formula  symmetry  method  ωp,max [eV]
GdNi10Ge2As4  I4/mmm  ML-r2SCAN  3.67
LaSc3Zn4  P4/mmm  ML-r2SCAN  3.74